Estimates, from a fitted model

Table. ML-estimated volume per atom [Å³/atom].
Ga1 Ge1 La3 Te7: 32
Bi1 Te3 Tl3 (space group P2₁2₁2₁): 34
Li3MnC6O6 (space group P21/c): 11.6
H11GeSC6: 10.5
ZnH5ClO2: 11.5
H₄C₆TeBr₂O₂: 14.9
Be1 F12 Na6 Zr1 (space group I4₁/amd): 12.6
H2C6Br2NOF3: 14.1
Na8 Tl10 Zn1 (space group P4/nnc): 28
Lu₀.₅₁Ho₀.₄₉VO₄: 13.1
LiCrH8SI4F4: 17.9
Cr1 F5 Ni1: 11.9
In5 Na3 O8 S1: 13.9
Ag1 S1 Se1 Sm1: 24
CsMg(SbO4)F2: 16.3
Be2 O7 Si1 Tb2: 10.7
PtSO4: 14.0
Ir2 S1 Si2: 15.3
F17 I1 Ta2: 15.0
Bi1 Cu1 P2 S6: 21
BBa6NO10: 17.3
B1 N1 W2: 10.3
Br3 Ga3 Se10: 28
Er2 Se7 Ti2: 23